Surrogate-model predictions

Compound & Symmetry & Case & Method & Remark & Result \\
\hline
monoclinic HfO2 & - & Sn_Hf substitutional defect in the first coordination shell of Fe at an interstitial site & ML-estimated HSE06 & - & complex binding energy, Sn_Hf(-2) + Fe_i(-1) → Sn_Hf–Fe_i(-3) 0.19 eV \\
wurtzite GaN & P63mc & complex of a Si_Ga substitution and a V_N vacancy & ML-predicted HSE06 & shallow levels aren't counted & thermodynamic charge transition level (+2/+1) from the valence band 2.43 eV \\
monoclinic ZrO2 & - & complex of the K_Zr substitutional defect and the Al_Zr substitutional defect at nearest-neighbour separation & ML-estimated HSE06 & - & binding energy for Al_Zr(-1) + K_Zr(0) → Al_Zr–K_Zr(-1) 1.88 eV \\